Predictions of a model fitted to DFT for known or invented materials (not calculations):

| Crystal | Symmetry | Functional | αV/3 at 300 K [10⁻⁶/K] |
|---|---|---|---|
| B2S3 | R3 | ML-r²SCAN | 17 |
| TiN2O6 | P-1 | ML-r²SCAN | 22 |